ML estimates for real and hypothetical materials:

According to ML-r²SCAN+rVV10, lead(111)/single-layer molybdenum ditelluride has an unrelaxed W_sep of 0.43 J/m².

According to ML-r²SCAN+rVV10, tin(101)/single-layer molybdenum ditelluride has an unrelaxed W_sep of 0.40 J/m².

At the ML-r²SCAN+rVV10 level, monolayer GeSe on Zn(10-10) shows an unrelaxed W_sep of 0.56 J/m².

According to ML-r²SCAN+rVV10, rhodium(100)/single-layer gallium(II) sulfide has an unrelaxed W_sep of 1.46 J/m².